# A fitted model's guesses

Ag2 Ba1 Cs1 F12 (space group Ama2) was studied in ML-HSE06 hybrid DFT, where its estimated bandgap equals 1.22 eV.

Within ML-r²SCAN with HSE06 band edges, a TiNiGa/GaAs(001) Schottky junction (remark: this method failed a lab check) is found to have a Schottky barrier Φn of 0.55 eV.

(Nb,Sn)Ox-inserted amorphous SiO2/HfO2 (inserted cations: 75% Nb, 25% Sn) was studied in ML-r2SCAN meta-GGA (remark: a learned potential made the glass; this method failed a lab check; the HfO2 is largely crystalline), where its gate threshold voltage shift equals -0.217 V.

Within ML-r2SCAN meta-GGA, Al4 Lu1 Pd1 (space group P3m1) is found to have an electron-phonon resistivity at 300 K of 19.1 μΩ cm.

Ni2 Sn1 Te2 (space group P6_3/mmc) was studied in ML-r²SCAN+rVV10, where its modulus of rigidity equals 27.4 GPa.

Within ML-r²SCAN with HSE06's shift, amorphous (La2O3)0.626(Al2O3)0.113(SiO2)0.157(ZrO2)0.104 (remark: a learned potential made the glass; this method failed a lab check) is found to have an estimated Tauc gap energy ET of 5.30 eV.

orthorhombic LaLuO3(100) on top of cubic Si(111), lattice match 4 was studied in ML-r²SCAN+rVV10 (remark: this method failed a lab check), where its work of separation W_sep equals 1.90 J/m².

Within ML-r²SCAN+rVV10 with HSE06 band edges, interstitial S in Sb4Se3S3 (space group Pmc21) (in the growth that favours it most) (remark: further charges may be stable) is found to have an energy of defect formation with the Fermi level at the gap centre of 0.95 eV.

Br2 F4 Ir1 Rb2 (space group C2/m) was studied in ML-r²SCAN+rVV10, where its hole effective mass mp* equals 6.0 m0.

Within ML-DD-RSH-CAM, Ge_As in As2 Mg1 (space group I4_122) (remark: further charges may be stable) is found to have an E(0/-) - E_VBM of 0.69 eV.

Ni4 Ru1 Zr5 (space group P4/mmm) was studied in ML-r2SCAN meta-GGA, where its modulus of rigidity equals 41.7 GPa.

Within ML-r²SCAN+rVV10 with HSE06 band edges, the cubic PrH2(111)/monoclinic ZnSiO3(100) contact (remark: this method failed a lab check; 4f levels left out) is found to have a Schottky barrier Φn of 0.85 eV.

Cs8 I6 Pd1 (space group Pm-3m) was studied in ML-r²SCAN+rVV10, where its hole effective mass mp* equals 2.07 m0.

Within ML-r2SCAN meta-GGA, monoclinic disilver carbonate is found to have a hole effective mass mp* of 1.37 m0.

Substitutional vanadium on the Ti site in distrontium titanate (Sr2TiO4) (space group I4/mmm) was studied in ML-HSE06 hybrid DFT (remark: further charges may be stable), where its E(+/0) - E_VBM equals 1.91 eV.

Bi2NiTcO6 (space group P4mm) was studied in ML-HSE06 hybrid DFT, where its estimated bandgap equals 2.02 eV.

Within ML-r²SCAN+rVV10, Rb4F2BrCl (space group P2/m) is found to have a hole effective mass mp* of 5.1 m0.

the InxGa1−xAs (x = 0.0625)–ZnxCd1−xS (x = 0.375) heterointerface (substrate: GaAs(001)) was studied in ML-HSE06 with spin–orbit coupling (remark: this method failed a lab check), where its conduction band offset Ec(Zn0.375Cd0.625S) − Ec(In0.0625Ga0.9375As) equals -0.24 eV.

single-layer WSSe (S side down) on a Td-WTe2 electrode was studied in ML-r²SCAN+rVV10 with HSE06 band edges (remark: this method failed a lab check), where its Schottky barrier Φn equals 0.59 eV.

Within ML-DD-RSH-CAM, V_S in In5 Rb1 S8 (space group C2/m) (remark: further charges may be stable) is found to have an E(0/-) - E_VBM of 2.49 eV.

La1 Zn4 (space group I4_1/a) was studied in ML-r2SCAN meta-GGA, where its enthalpy of formation equals -0.37 eV per atom.

Within ML-r²SCAN with HSE06's shift, amorphous Ge32Sb21Se47 (at.%) (remark: a learned potential made the glass; this method failed a lab check) is found to have an estimated Tauc gap energy ET of 0.75 eV.

Cl4 Hf1 I4 Pu1 (space group P2/c) was studied in ML-r2SCAN meta-GGA, where its electronic dielectric permittivity εel (r2SCAN meta-GGA) equals 4.66.

V migration by the vacancy mechanism in MgV2SiTe2O12 (space group P-3m1) (charge: 2, path: the easiest) was studied in ML-HSE06 on a learned potential's paths, where its migration barrier equals 2.46 eV.